# Neural-network predictions (not calculations)

## Ni$_5$Pd$_{30}$B$_4$ (nickel palladium boride) [I4/m], Ni vacancy diffusion, path: the easiest
ML-r2SCAN on a learned potential's paths results
migration barrier: 1.17 eV

## Bi1 La4 N1 Si1 [Cmcm], diffusion of interstitial N, path: the easiest
ML-r2SCAN on a learned potential's paths results
migration barrier: 0.96 eV

## Mg10Ag6GeSb8P2 [R3m], Mg migration by the interstitial mechanism, charge: 2, path: the easiest
ML-r2SCAN on a learned potential's paths results
migration barrier: 0.62 eV

## Ta$_5$Ga$_3$B (tantalum gallium boride) [P6$_3$/mcm], Ga vacancy diffusion, path: the easiest
ML-r2SCAN on a learned potential's paths results
migration barrier: 1.46 eV

## Ba$_2$WF$_8$ (barium tungsten fluoride) [C2/m], W vacancy diffusion, ion charge: 2, path: the easiest
ML-HSE06 on a learned potential's paths results
migration barrier: 1.91 eV

## TaGa2 [Fddd], Ga migration by the vacancy mechanism, path: the easiest
ML-r2SCAN on a learned potential's paths results
migration barrier: 0.41 eV

## Sc$_2$C (scandium carbide) [R-3m], Sc vacancy diffusion, path: the easiest
ML-r2SCAN+rVV10 on a learned potential's paths results
migration barrier: 1.59 eV

## AgScS$_2$ (silver scandium sulfide) [P-3m1], Ag vacancy diffusion, ion charge: 2, path: the easiest
ML-r2SCAN on a learned potential's paths results
migration barrier: 0.25 eV

## ordered Ba$_{0.75}$Sr$_{0.25}$Ge$_2$O$_5$ [Pm], Ba vacancy diffusion, ion charge: 2, path: the easiest
ML-r2SCAN on a learned potential's paths results
migration barrier: 1.56 eV

## Sr$_3$AcRhO$_6$ (strontium actinium rhodium oxide) [R-3c], Sr vacancy diffusion, ion charge: 2, path: the easiest
ML-HSE06 on a learned potential's paths results
migration barrier: 1.53 eV

## Ba6 O7 Si4 Te7 [Pmc2$_1$], diffusion of interstitial Ba, ion charge: 2, path: the easiest
ML-HSE06 on a learned potential's paths results
migration barrier: 0.79 eV

## GdHoN [P312], N migration by the vacancy mechanism, path: the easiest
ML-r2SCAN on a learned potential's paths results
migration barrier: 2.32 eV

## Ba1 Li1 Sc1 Se1 Te2 [Cmcm], Li vacancy diffusion, ion charge: 1, path: the easiest
ML-HSE06 on a learned potential's paths results
migration barrier: 0.87 eV

## Ba2ScAs2 [Ibam], Ba migration by the vacancy mechanism, path: the easiest
ML-r2SCAN+rVV10 on a learned potential's paths results
migration barrier: 0.77 eV

## CaBe2Al6Si4NiO21 [P4/ncc], Ca migration by the vacancy mechanism, charge: 2, path: the easiest
ML-HSE06 on a learned potential's paths results
migration barrier: 3.66 eV

## Ag$_2$PbMgS$_4$ (silver lead magnesium sulfide) [I-4], diffusion of interstitial Ag, ion charge: 1, path: the easiest
ML-r2SCAN on a learned potential's paths results
migration barrier: 0.13 eV

## BaPt$_4$Si$_{12}$ (barium platinum silicide) [Im-3], diffusion of interstitial Si, path: the easiest
ML-r2SCAN on a learned potential's paths results
migration barrier: 0.67 eV

## Mg3Ag4Pd [P4/mmm], Ag migration by the interstitial mechanism, path: the easiest
ML-r2SCAN on a learned potential's paths results
migration barrier: 0.08 eV

## B1 BeS, diffusion of interstitial Be, ion charge: 2, path: the easiest
ML-r2SCAN on a learned potential's paths results
migration barrier: 0.63 eV

## C10 Ca1 La2 O19 [C2], Ca vacancy diffusion, ion charge: 2, path: the easiest
ML-HSE06 on a learned potential's paths results
migration barrier: 1.98 eV

## As1 Mn1 O3 [P6$_3$/mmc], diffusion of interstitial As, ion charge: 2, path: the easiest
ML-r2SCAN+U on a learned potential's paths results
migration barrier: 0.71 eV

## Li4HfS4 [Pnma], S migration by the vacancy mechanism, path: the easiest
ML-HSE06 on a learned potential's paths results
migration barrier: 1.05 eV

## ZnBeS$_2$ (zinc beryllium sulfide) [Pmc2$_1$], Be vacancy diffusion, ion charge: 2, path: the easiest
ML-r2SCAN on a learned potential's paths results
migration barrier: 1.43 eV

## N8 Si7 Ta1 [Fm-3m], N vacancy diffusion, path: the easiest
ML-r2SCAN on a learned potential's paths results
migration barrier: 2.68 eV

## K8Al3Ag4Pt [Cmcm], K migration by the vacancy mechanism, charge: 1, path: the easiest
ML-HSE06 on a learned potential's paths results
migration barrier: 0.24 eV

## ZnSe [Pnnm], Se migration by the interstitial mechanism, path: the easiest
ML-r2SCAN on a learned potential's paths results
migration barrier: 0.32 eV

## Ti4W2Sm3Ni3 [C2/c], Sm migration by the vacancy mechanism, path: the easiest
ML-r2SCAN on a learned potential's paths results
migration barrier: 0.86 eV

## AgScCr$_2$O$_8$ (silver scandium chromium oxide) [C2/m], diffusion of interstitial Ag, ion charge: 1, path: the easiest
ML-r2SCAN on a learned potential's paths results
migration barrier: 0.52 eV

## Zn2(TeO3)I2 [Pccn], Zn migration by the interstitial mechanism, charge: 2, path: the easiest
ML-HSE06 on a learned potential's paths results
migration barrier: 0.58 eV

## WAs2 [Cmc21], W migration by the vacancy mechanism, path: the easiest
ML-r2SCAN on a learned potential's paths results
migration barrier: 3.56 eV

## As1 P1 Sn1 Zn1 [I2$_1$2$_1$2$_1$], Zn vacancy diffusion, ion charge: 3, path: the easiest
ML-r2SCAN on a learned potential's paths results
migration barrier: 1.62 eV

## K$_2$CuBi intermetallic [Cmcm], diffusion of interstitial Cu, ion charge: 1, path: the easiest
ML-r2SCAN+rVV10 on a learned potential's paths results
migration barrier: 0.33 eV